Estimates, from a fitted model

ML-estimated formation energy [eV/atom]
LaSiNi$_{4}$ -0.53
GaIO -1.47
LaEu3H6S6O27 -2.05
KMg$_{2}$ 0.01
Al$_{2}$Fe -0.30
Gd$_{7}$C$_{6}$ -0.45
Mn4Rh6ClO16 -1.37
Ba$_{3}$Ga$_{2}$I$_{2}$O$_{5}$ -2.53
CsC$_{4}$SeO$_{3}$F$_{9}$ -1.68
SmNb$_{7}$O$_{19}$ -2.97
Al2Br3O3F15 -1.79
K7NdCo3O8 -1.77
RuRh$_{8}$ 0.00
SiMo -0.42
Sb$_{2}$S$_{5}$ -0.21
NaGaSiH$_{2}$O$_{5}$ -2.19
Te$_{3}$P$_{2}$ 0.04
In$_{4}$Co$_{12}$S$_{13}$ -0.51
CuRuCl$_{6}$ -0.69
Co$_{2}$Ir$_{3}$Se$_{8}$ -0.39
NaCl0.8Br0.2 -2.08
NaS$_{4}$ (Pbcm, No. 57) -0.43
La2Eu13 -0.08
GeSb$_{4}$S$_{7}$ (P$\bar{3}$m1, No. 164) -0.30